Approximate values from a learned model for known or invented materials (not simulated directly):

Q: What does ML-r2SCAN+rVV10 with HSE06 band edges give for β-BeO2H2(011) grown on rhombohedral Ba2NF(01-12)?
A: The valence offset (film less substrate) is -5.26 eV.

Task: estimate the ML-DFT (r2SCAN) result for AlVFe3Ir2Pd9 in Imm2.
Answer: energy of formation -0.26 eV per atom

Task: estimate the ML-hybrid DFT (HSE06) result for C4H8F2O5 in Pnma.
Answer: predicted band gap 7.58 eV

Task: estimate the ML-DFT (r2SCAN) result for the (40-1) surface plane of NiCo6 in C2/m.
Answer: work function 4.82 eV

Q: What does ML-DFT (r2SCAN) give for La3Co2Ge3 in Cmcm?
A: The bulk modulus is 68 GPa.

Q: What does ML-hybrid DFT (HSE06) give for the (100) surface plane of Ge3ZrO4F2 in Pnma (from the bulk band edges)?
A: The ionization potential is 6.31 eV.

Q: What does an ML model of the study of a defect (r2SCAN+rVV10, against HSE06's band edges) give for a Ti interstitial in ordered Mg0.2Hg0.8S in I-4m2 (remark: further charges may be stable)?
A: The defect's formation energy in mid-gap, under the growth that favours it is 0.63 eV.

Task: estimate the ML-hybrid DFT (HSE06) result for ordered LaGe0.5Si1.5 in Imm2.
Answer: energy of formation -0.68 eV per atom

Q: What does ML-DFT (r2SCAN) give for YAlSi in Cmcm?
A: The predicted band gap is 0.00 eV.

Q: What does ML-r2SCAN with HSE06 band edges give for O substituting for As in BeSnAs2 in I-42d (remark: further charges may be stable)?
A: The transition level above valence band (+1/0) is 0.05 eV.

Q: What does ML-hybrid DFT (HSE06) give for Mg on In's site in InGaAlSb3 in Imm2 (remark: further charges may be stable)?
A: The transition level above valence band (0/-1) is 0.02 eV.

Task: estimate the ML model of a dielectric-dependent hybrid + spin-orbit coupling result for the β-AlIn0.5Ga0.5O3/β-ScGaO3 heterojunction on β-In0.5Ga1.5O3(001) (remark: this method failed a lab check).
Answer: hole barrier from the first layer into the second -0.10 eV